Machine-learning estimates, not calculations

YNi₂(111) on hexagonal lanthanum(0001) by surrogate r2SCAN+rVV10 → separation work 2.52 J/m²
body-centered cubic tungsten(111) on lead chloride (001) by surrogate r2SCAN+rVV10 (remark: this method failed a lab check: work of separation) → separation work 1.49 J/m²
lanthanum zirconate (110) on uranyl fluoride (0001) by surrogate r2SCAN+rVV10 → separation work 0.43 J/m²
tantalum diantimonide (201̄) on tantalum nitride (112̄0) (P6̄2m) by surrogate r2SCAN+rVV10 → separation work 0.75 J/m²
zinc(0001) on zinc diselenide (100) by surrogate r2SCAN+rVV10 (remark: this method failed a lab check: work of separation) → separation work 0.59 J/m²
hafnium dihydride (112) on tantalum(100) by surrogate r2SCAN+rVV10 → separation work 3.73 J/m²
molybdenum phosphide (101̄1) on tellurium trioxide (0001) by surrogate r2SCAN+rVV10 (remark: this method failed a lab check: work of separation) → separation work 4.55 J/m²
iridium(111) on SrCuAs(101̄0) by surrogate r2SCAN+rVV10 (remark: this method failed a lab check: work of separation) → separation work 2.01 J/m²
tungsten mononitride (101̄0) on dicobalt boride (110) by surrogate r2SCAN+rVV10 → separation work 3.66 J/m²
Co₂MnSi(111) on CaMg₂As₂(0001) by surrogate r2SCAN+rVV10 (remark: this method failed a lab check: work of separation) → separation work 1.89 J/m²
tantalum triselenide (101̄) on Zr₂N₂S(0001) by surrogate r2SCAN+rVV10 (remark: this method failed a lab check: work of separation) → separation work 0.34 J/m²
AgMg(110)/carbon(111) (diamond structure) by surrogate r2SCAN+rVV10 (remark: this method failed its lab check) → ideal work of separation (W_sep) 1.01 J/m²